Estimates, from a fitted model

# ML-estimated specific resistance [μΩ·cm]
Sc3S4 | 61
InErNi | 62
Co2TmSi2C | 65
B4Gd2Rh5 | 63
Ce0.92Dy0.08AgPb | 131
Ni2.4Mn0.6Se4 | 195
Ni2EuSi4 (space group Fddd, #70) | 70
ZrSb | 114
GdMgRh | 71
HfRh2Sn | 65
Ce3InC0.934N0.0062O0.0188 | 160
Ca2.9Eu1.1In3Ge4 | 143
LiFeSn | 194
InPb3O (space group Pm-3m, #221) | 98
BaFe2Se2 | 271
Fe0.4Cu0.6 | 15.4
PrCo4As9Sn3 | 186
NiZnBaAs2 | 59
HfGeO | 61
ZnFe2As0.92P1.08 | 179
ordered Ge0.75Sn3.25Rh | 47.1
Ni2Ho4Ge4S | 95
TbEr2Cd3 | 41.8
YGe6 | 50.1
ZrGeP | 41.4
V3NiAs6Ru3 | 340
V2ScB2C | 35.0
TbP2Ru2 | 52
Ba0.96Sr0.04Bi2 | 155
Tl2Au3 | 31.6
Ag0.9Li0.1 | 3.23
NiGe2Os2 | 160